Estimated by a model fitted to DFT

Q: What does ML-predicted HSE06 hybrid DFT give for $\mathrm{As_{O}}$-$\mathrm{N_{i}}$ in monoclinic HfO$_2$ (remark: shallow levels aren't counted)?
A: The (+7/+6) CTL above the VBM is 0.68 eV.

Task: estimate the ML-HSE06 hybrid DFT result for $\mathrm{Ru_{i}}$ diffusion in θ-Al$_2$O$_3$ [C2/m] (charge state +3).
Answer: migration barrier 1.23 eV

Q: What does surrogate HSE06 hybrid DFT give for $\mathrm{Sr_{Si}}$-$\mathrm{Sr_{Si}}$ in Si$_2$N$_2$O [Cmc2$_1$]?
A: The binding energy of the complex ($\mathrm{Sr_{Si}}$′ + $\mathrm{Sr_{Si}}$′ → ($\mathrm{Sr_{Si}}$-$\mathrm{Sr_{Si}}$)′′, energy cost of separating the pair) is 0.85 eV.

Task: estimate the estimated r2SCAN meta-GGA result for $\mathrm{Ga_{i}}$ diffusion in ordered ferroelectric Hf$_{0.5}$Zr$_{0.5}$O$_2$ [Pc] (charge state -1).
Answer: migration barrier 1.15 eV

Q: What does surrogate HSE06 hybrid DFT give for $\mathrm{Ta_{i}}$ diffusion in 4H-SiC [P6$_3$mc] (charge state +3)?
A: The migration barrier is 2.18 eV.

Task: estimate the ML-estimated HSE06 hybrid DFT result for $\mathrm{Ti_{Al}}$-$\mathrm{Na_{i}}$ in wurtzite AlN.
Answer: binding energy of the complex (neutral pair from neutral constituents, energy cost of separating the pair) 1.79 eV

Task: estimate the estimated HSE06 hybrid DFT result for Au on C's site next to Ti on C's site in C [Fd-3m].
Answer: binding energy of the complex ($\mathrm{Au_{C}}^{•}$ + $\mathrm{Ti_{C}}^{•}$ → ($\mathrm{Au_{C}}$-$\mathrm{Ti_{C}}$)$^{••}$, energy cost of separating the pair) 3.49 eV

Task: estimate the ML-HSE06 hybrid DFT result for the I–vacancy pair moving on the O sublattice in monoclinic ZrO$_2$ [P2$_1$/c] (charge state -1).
Answer: migration barrier 3.24 eV

Q: What does ML-estimated HSE06 hybrid DFT give for $\mathrm{Ag_{Ge}}$-$\mathrm{N_{i}}$ in diamond-cubic Ge [Fd-3m] (remark: shallow levels aren't counted)?
A: The (0/-1) CTL above the VBM is 0.35 eV.

Task: estimate the ML-predicted HSE06 hybrid DFT result for $\mathrm{F_{O}}$-$\mathrm{N_{i}}$ in cubic Y$_2$O$_3$ (remark: shallow levels aren't counted).
Answer: (+3/+2) CTL above the VBM 1.45 eV

Q: What does ML-HSE06 hybrid DFT give for $\mathrm{Se_{N}}$-$\mathrm{O_{i}}$ in β-Si$_3$N$_4$ [P6$_3$/m] (remark: shallow levels aren't counted)?
A: The (-1/-3) CTL above the VBM is 5.72 eV.

Task: estimate the estimated r2SCAN meta-GGA result for N migration by the interstitial mechanism in In2O3 [Ia-3] (bixbyite, charge -1).
Answer: migration barrier 1.84 eV

Task: estimate the ML-estimated HSE06 hybrid DFT result for $\mathrm{Se_{N}}$-$\mathrm{Be_{i}}$ in hexagonal GaN.
Answer: binding energy of the complex ($\mathrm{Se_{N}}^{•}$ + $\mathrm{Be_{i}}^{••}$ → ($\mathrm{Se_{N}}$-$\mathrm{Be_{i}}$)$^{•••}$, energy cost of separating the pair) -1.03 eV

Task: estimate the ML-predicted HSE06 hybrid DFT result for $\mathrm{W_{Hf}}$-$\mathrm{Zn_{Hf}}$ in HfSiO$_4$ [I4$_1$/amd].
Answer: binding energy of the complex (neutral pair from neutral constituents, energy cost of separating the pair) 5.77 eV

Task: estimate the ML-estimated r2SCAN meta-GGA result for $\mathrm{N_{i}}$ diffusion in rhombohedral LaAlO$_3$ [R-3c] (charge state -1).
Answer: migration barrier 1.38 eV

Task: estimate the ML-estimated HSE06 hybrid DFT result for $\mathrm{P_{O}}$-$\mathrm{Cu_{i}}$ in α-quartz SiO$_2$.
Answer: binding energy of the complex ($\mathrm{P_{O}}^{•}$ + $\mathrm{Cu_{i}}^{•}$ → ($\mathrm{P_{O}}$-$\mathrm{Cu_{i}}$)$^{••}$, energy cost of separating the pair) -0.33 eV

Task: estimate the ML-HSE06 hybrid DFT result for $\mathrm{Li_{i}}$-$\mathrm{N_{i}}$ in Si-I.
Answer: binding energy of the complex ($\mathrm{Li_{i}}^{•}$ + $\mathrm{N_{i}}^{×}$ → ($\mathrm{Li_{i}}$-$\mathrm{N_{i}}$)$^{•}$, energy cost of separating the pair) 0.68 eV

Task: estimate the ML-estimated HSE06 hybrid DFT result for $\mathrm{Te_{O}}$-$\mathrm{V_{Zn}}$ in wurtzite ZnO (remark: shallow levels aren't counted).
Answer: (+2/+1) CTL above the VBM 1 eV

Q: What does estimated HSE06 hybrid DFT give for $\mathrm{In_{B}}$-$\mathrm{H_{i}}$ in BN [F-43m]?
A: The binding energy of the complex ($\mathrm{In_{B}}^{×}$ + $\mathrm{H_{i}}$′ → ($\mathrm{In_{B}}$-$\mathrm{H_{i}}$)′, energy cost of separating the pair) is 0.55 eV.

Task: estimate the ML-predicted HSE06 hybrid DFT result for $\mathrm{B_{Ge}}$-$\mathrm{P_{Ge}}$ in alpha-quartz GeO$_2$.
Answer: binding energy of the complex ($\mathrm{B_{Ge}}$′ + $\mathrm{P_{Ge}}^{•}$ → ($\mathrm{B_{Ge}}$-$\mathrm{P_{Ge}}$)$^{×}$, energy cost of separating the pair) 0.82 eV

Q: What does surrogate HSE06 hybrid DFT give for $\mathrm{Al_{Sc}}$-$\mathrm{C_{i}}$ in cubic Sc$_2$O$_3$ [Ia-3] (remark: shallow levels aren't counted)?
A: The (-1/-2) CTL above the VBM is 4.13 eV.

Task: estimate the estimated HSE06 hybrid DFT result for Sc on In's site next to Zr on Ga's site in CuAu-I ordered InGaAs2 [P-4m2] (an ordered alloy).
Answer: binding energy of the complex ($\mathrm{Sc_{In}}^{×}$ + $\mathrm{Zr_{Ga}}^{•}$ → ($\mathrm{Sc_{In}}$-$\mathrm{Zr_{Ga}}$)$^{•}$, energy cost of separating the pair) 0.01 eV

Q: What does surrogate HSE06 hybrid DFT give for $\mathrm{Au_{i}}$ diffusion in zinc-blende BAs [F-43m] (charge state -1)?
A: The migration barrier is 1.35 eV.

Q: What does ML-HSE06 hybrid DFT give for K on Ti's site next to N on O's site in anatase TiO2?
A: The binding energy of the complex ($\mathrm{K_{Ti}}$′′′ + $\mathrm{N_{O}}$′ → ($\mathrm{K_{Ti}}$-$\mathrm{N_{O}}$)′′′′, energy cost of separating the pair) is -0.6 eV.